InAs/In0.375Al0.625As0.125Sb0.875 on InP(001) by ML-HSE06 + SOC => predicted band gap of the first layer 0.324 eV
In₀.₆₈₇₅Al₀.₃₁₂₅As₀.₃₇₅Sb₀.₆₂₅/InₓAl₁₋ₓAs (x = 0.8125) heterostructure on a (001) InSb substrate by ML-HSE06 + SOC => predicted band gap of the first layer 0.208 eV
Si₁₋ₓGeₓ (x = 0.53125)/Si₁₋ₓGeₓ (x = 0.15625) heterostructure on a (001) Si₀.₁₅₆₂₅Ge₀.₈₄₃₇₅ substrate by ML-HSE06 + SOC => predicted band gap of the first layer 0.78 eV
gallium phosphide/ZnₓCd₁₋ₓS (x = 0.5) heterostructure on a (001) GaP substrate by ML-HSE06 + SOC => predicted band gap of the first layer 2.24 eV
germanium/Si₁₋ₓGeₓ (x = 0.59375) heterostructure on a (001) AlAs substrate by ML-HSE06 + SOC => predicted band gap of the first layer 0.70 eV
InAs/In0.125Ga0.875As on In0.5Al0.25Ga0.25As0.3125P0.6875(001) by ML-HSE06 + SOC => predicted band gap of the first layer 0.336 eV
GaP/Al0.9375Ga0.0625As0.0625P0.9375 on AlAs0.625P0.375(001) by ML-HSE06 + SOC => predicted band gap of the first layer 1.75 eV
ZnₓCd₁₋ₓS (x = 0.5625)/zinc selenide heterostructure on a (001) GaAs₀.₇₅Sb₀.₂₅ substrate by ML-HSE06 + SOC => predicted band gap of the first layer 2.42 eV
InₓAl₁₋ₓSb (x = 0.1875)/In₀.₁₈₇₅Al₀.₃₁₂₅Ga₀.₅Sb heterostructure on a (001) GaSb substrate by ML-HSE06 + SOC => predicted band gap of the first layer 1.31 eV
silicon/AlAs₁₋ₓPₓ (x = 0.25) heterostructure on a (001) Si substrate by ML-HSE06 + SOC => predicted band gap of the first layer 1.17 eV
Al0.125Ga0.875As/ZnS0.25Se0.75 on GaAs(110) by ML-HSE06 + SOC => predicted band gap of the first layer 1.46 eV
InP/Al0.1875Ga0.8125As on GaAs(001) by ML-HSE06 + SOC => predicted band gap of the first layer 1.42 eV
InAs₁₋ₓSbₓ (x = 0.125)/InₓGa₁₋ₓAs (x = 0.75) heterostructure on a (001) InAs₀.₇₅Sb₀.₂₅ substrate by ML-HSE06 + SOC => predicted band gap of the first layer 0.104 eV
CdS₁₋ₓTeₓ (x = 0.875)/CdSe₁₋ₓTeₓ (x = 0.4375) heterostructure on a (110) CdTe substrate by ML-HSE06 + SOC => predicted band gap of the first layer 1.09 eV
In₀.₃₁₂₅Al₀.₆₈₇₅As₀.₃₁₂₅Sb₀.₆₈₇₅/Al₀.₁₂₅Ga₀.₈₇₅As₀.₃₇₅Sb₀.₆₂₅ heterostructure on a (001) GaAs₀.₃₇₅Sb₀.₆₂₅ substrate by ML-HSE06 + SOC => predicted band gap of the first layer 1.25 eV
In0.8125Ga0.1875As0.375P0.625/AlP on InP(001) by ML-HSE06 + SOC => predicted band gap of the first layer 1.04 eV
In0.1875Al0.8125As0.75P0.25/In0.75Ga0.25P on In0.375Al0.625As(001) by ML-HSE06 + SOC => predicted band gap of the first layer 1.77 eV
In0.4375Al0.5625As/In0.25Al0.75As0.375P0.625 on In0.25Al0.75As(001) by ML-HSE06 + SOC => predicted band gap of the first layer 1.64 eV
GaSb/Al0.9375Ga0.0625As0.9375Sb0.0625 on InP(001) by ML-HSE06 + SOC => predicted band gap of the first layer 0.65 eV
Ge₁₋ₓSnₓ (x = 0.125)/Si₁₋ₓGeₓ (x = 0.1875) heterostructure on a (001) Si₀.₇₅Ge₀.₂₅ substrate by ML-HSE06 + SOC => predicted band gap of the first layer 0.240 eV
In₀.₃₇₅Al₀.₂₅Ga₀.₃₇₅As₀.₃₇₅Sb₀.₆₂₅/AlₓGa₁₋ₓSb (x = 0.75) heterostructure on a (001) InP substrate by ML-HSE06 + SOC => predicted band gap of the first layer 0.72 eV
InₓAl₁₋ₓAs (x = 0.75)/Al₀.₅₆₂₅Ga₀.₄₃₇₅As₀.₄₃₇₅Sb₀.₅₆₂₅ heterostructure on a (001) AlAs₀.₂₅Sb₀.₇₅ substrate by ML-HSE06 + SOC => predicted band gap of the first layer 0.75 eV
AlAs₁₋ₓSbₓ (x = 0.5)/In₀.₄₃₇₅Al₀.₁₈₇₅Ga₀.₃₇₅As heterostructure on a (001) In₀.₁₂₅Ga₀.₈₇₅As substrate by ML-HSE06 + SOC => predicted band gap of the first layer 1.27 eV
InₓGa₁₋ₓAs (x = 0.5)/AlₓGa₁₋ₓAs (x = 0.5) heterostructure on a (001) GaAs substrate by ML-HSE06 + SOC => predicted band gap of the first layer 0.77 eV